Surrogate-model predictions

hexagonal Ru (101̄1) deposited on tetragonal Hf₅Te₄ (100)
functional: ML-estimated r2SCAN+rVV10
work of separation: 2.91 J/m²

MgCu2-type YNi₂ (100) deposited on orthorhombic TlAgTe (100)
functional: ML-estimated r2SCAN+rVV10
remark: this method failed a lab check: work of separation
work of separation: 1.87 J/m²

monoclinic CoGe (001) deposited on orthorhombic perovskite SrNbO₃ (101)
functional: ML-estimated r2SCAN+rVV10
work of separation: 2.87 J/m²

cubic ThO₂ (111) deposited on cubic NaCl (100)
functional: ML-estimated r2SCAN+rVV10
work of separation: 0.25 J/m²

trigonal ZrTe₂ (0001) deposited on orthorhombic SrSnO₃ (010)
functional: ML-estimated r2SCAN+rVV10
remark: this method failed a lab check: work of separation
work of separation: 0.41 J/m²

normal spinel MgIn₂S₄ (100) deposited on cubic Cu₃TaS₄ (100)
functional: ML-estimated r2SCAN+rVV10
work of separation: 0.6 J/m²

hexagonal Sc₅Si₃ (101̄0) deposited on cubic PtAl (110)
functional: ML-estimated r2SCAN+rVV10
work of separation: 3.25 J/m²

Pt (111)/Hf-terminated orthorhombic perovskite-type SrHfO₃ (010)
functional: ML-estimated r2SCAN+rVV10
remark: this method failed a lab check: a work of adhesion's change between two substrates
work of separation: 1.53 J/m²

Cu3Au-type VIr₃ (111) deposited on hexagonal NbSe₂ (0001)
functional: ML-estimated r2SCAN+rVV10
work of separation: 1.81 J/m²

Pm-3n Cr3Si(111) on Pnnm RuAs2(001)
functional: ML-estimated r2SCAN+rVV10
remark: this method failed a lab check: work of separation
work of separation: 3.78 J/m²

Fd-3m LuIr2(100) on Fm-3m Ca(111)
functional: ML-estimated r2SCAN+rVV10
work of separation: 2.74 J/m²

face-centered cubic Ac (111) deposited on tetragonal ZnGeAs₂ (110)
functional: ML-estimated r2SCAN+rVV10
remark: this method failed a lab check: work of separation
work of separation: 1.99 J/m²

P6/mmm NdGa2(10-11) on P63/mmc ScTe(10-13)
functional: ML-estimated r2SCAN+rVV10
work of separation: 1.86 J/m²

hexagonal Sr (101̄1) deposited on rhombohedral Th₃N₄ (0001)
functional: ML-estimated r2SCAN+rVV10
remark: this method failed a lab check: work of separation
work of separation: 1.02 J/m²

P-Ti₃AlC (100) deposited on hexagonal MoC (112̄0)
functional: ML-estimated r2SCAN+rVV10
work of separation: 4.19 J/m²

CuAu-I-type MnPt (001) deposited on cubic LaPt₂ (111)
functional: ML-estimated r2SCAN+rVV10
work of separation: 3.01 J/m²

La (111)/M′-fergusonite-type YTaO₄ (1̄11)
functional: ML-estimated r2SCAN+rVV10
remark: this method failed a lab check: a work of adhesion's change between two substrates
work of separation: 1.38 J/m²

cubic CuI (111)A deposited on InSe (0001) [P6₃/mmc]
functional: ML-estimated r2SCAN+rVV10
work of separation: 0.27 J/m²

γ-Ni (111) deposited on tetragonal InGaSb₂ (001) [zincblende (100)]
functional: ML-estimated r2SCAN+rVV10
remark: this method failed a lab check: work of separation
work of separation: 2.19 J/m²

Ni (001)/N-terminated TaN (101̄2) (tungsten carbide type)
functional: ML-estimated r2SCAN+rVV10
remark: this method has passed no lab check, and failed one on pairs that react
work of separation: 3.1 J/m²

hexagonal close-packed Lu (101̄1) deposited on β-Li₃Sb (111)
functional: ML-estimated r2SCAN+rVV10
remark: this method failed a lab check: work of separation
work of separation: 1.26 J/m²

marcasite-type NiSb₂ (101) deposited on cubic ScPtSb (100)
functional: ML-estimated r2SCAN+rVV10
remark: this method failed a lab check: work of separation
work of separation: 1.76 J/m²

cubic SrO (100) deposited on corundum-type Cr₂O₃ (011̄2)
functional: ML-estimated r2SCAN+rVV10
work of separation: 2.35 J/m²

Pnma SrY2O4(001) on Pmc21 ScAlN2(010) [wurtzite (10-10)]
functional: ML-estimated r2SCAN+rVV10
work of separation: 2.1 J/m²